Please note that all values here are machine-learned estimates of the indicated method's results, not actual calculations or measurements. Some random noise has been added.

For a Sb–W defect pair (Sb_Ge–W_Ge) in α-germanium, ML-predicted DFT-HSE06 gives the binding energy Eb (neutral pair from neutral constituents, positive if bound) as about 1.0 eV.
If you need the binding energy Eb (isolated defects minus complex) for neutral defects for Be on Zn's site next to Ti on Zn's site in zinc-blende ZnS (F-43m), ML-predicted DFT-HSE06 gives 0.8 eV.
According to ML-predicted DFT-HSE06, the incremental interstitial binding energy for diamond-cubic Ge (Fd-3m) containing Pt at an interstitial site attached to the N4V cluster (remark: all defects neutral) equals 0.8 eV.
In this work, the binding energy (positive if they attract) (between neutral defects) for Sn on Y's site next to interstitial F in cubic Y2O3 (Ia-3) at the ML-predicted DFT-HSE06 level is 3.6 eV.
Evaluating the binding energy of the complex (energy cost of separating the pair) for neutral pair from neutral constituents for Bi on Si's site next to P on Ge's site in zinc-blende SiGe (F-43m, an ordered alloy) with ML-predicted DFT-HSE06 gives 0.64 eV.
Within the ML-predicted DFT-HSE06 approximation, the pair binding energy (isolated defects minus complex) for neutral pair from neutral constituents for the molybdenum interstitial neighboring the sodium interstitial in tetragonal tin monoxide takes the value 0.14 eV.
In ML-predicted DFT-HSE06, the interstitial binding energy (relative to the existing neutral cluster and a distant neutral interstitial, positive if bound) associated with a dopant-vacancy complex of composition InV in diamond cubic Si (Fd3̄m, no. 227) after capturing the Pd interstitial is 3.64 eV.
The ML-predicted DFT-HSE06 data give the association energy (neutral pair from neutral constituents, isolated defects minus complex) for a pair made of an O self-interstitial and Mg-site Co in B1 magnesium monoxide as 3.86 eV.
Q: What is the ML-predicted DFT-HSE06 association energy (neutral defects, energy cost of separating the pair) for the zirconium–vacancy complex (Zr_i–Vac_Te) in ZnTe (zinc telluride) (F-43m)? A: 1.1 eV.
The ML-predicted DFT-HSE06 result for the trap binding energy (last interstitial only, all species neutral, positive if trapped) of the S_i defect trapped by a monovacancy with two Sb substituted in its first shell in silicon is 3.2 eV.
Property: binding energy (neutral defects, positive means attraction); system: a defect pair of a Cr interstitial defect and Ge-site P in α-quartz GeO$_{2}$ (No. 152); ML-predicted DFT-HSE06 value: 0.5 eV.
When a B–Pt defect pair (B_Si–Pt_i) in zinc-blende SiGe (chemically ordered alloy) is treated with ML-predicted DFT-HSE06, the binding energy (positive if they attract) (between neutral defects) is 1.3 eV.
For a single Cu interstitial at the interface of SiGe3(001) with an overlayer of a-Y0.9Hf0.1O1.55 (remark: an idealized interface; a learned potential made the glass), ML-predicted DFT-r2SCAN gives the segregation energy (dopant energy at the best interface site minus that inside the semiconductor) as about -0.9 eV.
The segregation energy (final minus initial energy as the dopant leaves the semiconductor interior for the best interface site) that ML-predicted DFT-r2SCAN assigns to an extra C atom between lattice sites where SrSi (relaxed from COD 1538529) meets Si(110) (remark: an idealized interface) is -2.72 eV.
According to ML-predicted DFT-r2SCAN, the bulk-to-interface segregation energy for the Te-on-Si substitution at the interface of Zr5Pb3 on Si(100) (remark: an idealized interface) equals about -2.44 eV.
